# Learned estimates of DFT results

Calculations on trigonal SrMg2As2(0001)/palmierite-type barium orthovanadate (0001) with ML-r²SCAN+rVV10 with HSE06 band edges yield a CBO (SrMg2As2 relative to Ba3V2O8) of 0.68 eV.
Calculations on thorium monosilicide [Cmcm, #63] with ML-r²SCAN yield an αs (opaque sample) of 42.5 %.